Approximate values from a learned model for known or invented materials (not calculations)

Calculations on tetragonal Pa2Rb2S7Sr (I4/mmm, tetragonal) with ML-r²SCAN+rVV10 yield a density-of-states mass md* for holes of 3.16 m_e.
Calculations on tetragonal Ag4BeHo2V3 (I4/mmm, tetragonal) with ML-r²SCAN yield a DOS(EF) (with SOC) of 0.554 per eV per atom.
With ML-r²SCAN, we obtain for ReRh2 (Pnma) a reflectance at 450 nm of 65.8 %.
With ML-HSE06 with spin–orbit coupling, we obtain for the interface of InP1−xSbx (x = 0.3125) with In0.875Ga0.125As0.75Sb0.25, pseudomorphic on InAs(001) an estimated Eg(InP0.6875Sb0.3125) of 0.531 eV.
Calculations on orthorhombic Cl4CuK2Li (Fddd, orthorhombic) with ML-r²SCAN shifted to the HSE06 gap yield a Δn (long-wavelength limit) of 0.0182.
Calculations on Ba2LaNi36 (P4/mmm) with ML-r²SCAN yield a B/G ratio of 2.20.
Calculations on monoclinic AlAsSe4 (C2/c, monoclinic) with ML-r²SCAN and r²SCAN+rVV10 yield an ωLO,max of 402 1/cm.
Calculations on tetragonal IrPd8 (I4/mmm, tetragonal) with ML-r²SCAN yield a DOS(EF) (with SOC) of 1.26 per eV per atom.
With ML-HSE, we obtain for tetragonal Ag3B3Mo2O24W4 (I41/amd, tetragonal) a double refraction of 0.037.
Calculations on tetragonal Ba3F8Mg (I4/mmm, tetragonal) with ML-r²SCAN yield an ionic permittivity of 8.8.
Calculations on trigonal Al2S6W (P-31m, trigonal) with ML-r²SCAN+U yield an atomic volume of 19.6 Å^3/atom.
With ML-HSE, we obtain for Dy on the Ca site in monoclinic Ca3HfN6Zr2 (C2/m, monoclinic) (remark: further charges may be stable; 4f levels left out) a (1+/0) defect level below the bottom of the conduction band of 0.00 eV.